Calculated results with some random noise added

{"compound": "monoclinic hafnium oxide", "space_group": "P21/c, monoclinic", "system": "Sc-on-Hf substitution neighboring a Ti-on-Hf substitution", "method": "approximate HSE", "transition level above valence band (-2/-3) [eV]": 5.52}
{"compound": "4H-silicon carbide", "space_group": "P63mc, hexagonal", "system": "Be-on-Si substitution neighboring the O interstitial", "method": "approximate HSE", "remark": "Be_Si–O_i can rearrange into a lower defect; at or just beyond a band edge in HSE06", "transition level above valence band (+1/0) [eV]": -0.07}